Values estimated by a neural network (not first-principles results)

[ML-r2SCAN+U] ScMn5O8 (I-4m2, No. 119): E(VB) − E(VB−1) in the spin channel of the valence-band maximum = 0.02 eV
[ML-r2SCAN+U] Na5Co2MnO8 (P1): E(VB) − E(VB−1) in the spin channel of the valence-band maximum = 0.05 eV
[ML-r2SCAN+U] Na2CoP2O7 (P-421m): E(VB) − E(VB−1) in the spin channel of the valence-band maximum = 0.01 eV
[ML-r2SCAN+U] K4Mg3MnF12 (Im-3m, No. 229): E(VB) − E(VB−1) in the spin channel of the valence-band maximum = 0.01 eV